ML estimates (not first-principles results)

When intermetallic Mg₈In₄Pd₃ [P6₃/mmc] is calculated with ML-PBEsol with spin–orbit coupling, the electron-phonon resistivity at 300 K is 23.0 μΩ cm.